We used a machine-learned model to estimate what the named method would give for every value below; these are not calculations or measurements. Some random noise has been added.

Estimated HSE06 predicts the binding energy (positive if they attract) (between neutral defects) for a ruthenium–nickel defect pair (Ru_{i}–Ni_{W}) in 2H-WS2 to be 2.9 eV.
In this work, the binding energy (positive if they attract) (between neutral defects) for a P–vacancy defect pair (P(Ga)–Va(N)) in wurtzite GaN (P6_3mc) at the estimated HSE06 level is 0.3 eV.
For a system consisting of the sodium–iron complex (Na$_\text{i}$–Fe$_\text{Si}$) in 4H-SiC, the estimated HSE06 binding energy (positive if they attract) (between neutral defects) is 3.43 eV.
System: a defect pair of P replacing O and the Co interstitial in HfSiO₄ (#141); functional: estimated HSE06; pairing energy for neutral defects (energy cost of separating the pair): about 4.8 eV.
